Q: What does ML-r²SCAN+rVV10 give for the P21/m ZrTe3 (001)/R-3m Bi2Te3 (0001) interface?
A: The shortest distance across is 3.8 Å.

Q: What does ML-r²SCAN+rVV10 give for the P42/mbc PdSe (110)/Imma SiB3 (110) interface, lattice match 2?
A: The shortest distance across is 2.0 Å.

Q: What does ML-r²SCAN+rVV10 give for the Pmmn Cu3Sn (100)/I-42d CuInSe2 (110) interface?
A: The shortest distance across is 2.4 Å.

Task: estimate the ML-r²SCAN+rVV10 result for Fm-3m LiF(100) on P6222 CrSi2(10-10).
Answer: shortest distance across 2.0 Å

Task: estimate the ML-r²SCAN+rVV10 result for the P63/mmc Co (0001)/Fm-3m SrS (100) interface.
Answer: shortest distance across 2.5 Å

Q: What does ML-r²SCAN+rVV10 give for the Pm-3m CuAu3 (110)/C2/m BiS2 (10-1) interface?
A: The shortest distance across is 2.3 Å.

Q: What does ML-r²SCAN+rVV10 give for the Fm-3m ScAs (100)/I41md TaP (101) interface?
A: The shortest distance across is 2.5 Å.

Task: estimate the ML-r²SCAN+rVV10 result for the I-42m Cu2ZnGeS4 (001)/Fd-3m Ge (100) interface.
Answer: shortest distance across 2.3 Å

Q: What does ML-r²SCAN+rVV10 give for the Pa-3 PtP2 (100)/P42/mnm SnO2 (110) interface?
A: The shortest distance across is 1.6 Å.

Task: estimate the ML-r²SCAN+rVV10 result for the C2/c SrSiO3 (10-1)/Fm-3m GeTe (100) interface.
Answer: shortest distance across 2.0 Å

Q: What does ML-r²SCAN+rVV10 give for the Fm-3m Ca (110)/P-3m1 Sc2C (01-11) interface?
A: The shortest distance across is 2.5 Å.

Q: What does ML-r²SCAN+rVV10 give for P42/mnm MgF2(100) on Fm-3m BaO(100)?
A: The shortest distance across is 2.7 Å.

Q: What does ML-r²SCAN+rVV10 give for Im-3m V(111) on R-3c GaBO3(10-14)?
A: The shortest distance across is 1.9 Å.

Q: What does ML-r²SCAN+rVV10 give for the Fm-3m MgO (100)/Fm-3m Cs2PbCl6 (100) interface?
A: The shortest distance across is 2.9 Å.

Q: What does ML-r²SCAN+rVV10 give for F-43m CdS(111)A on R-3 MgPdF6(0001)?
A: The shortest distance across is 2.2 Å.

Q: What does ML-r²SCAN+rVV10 give for the Pm-3m TbZn (110)/F-43m BN (100) interface?
A: The shortest distance across is 2.1 Å.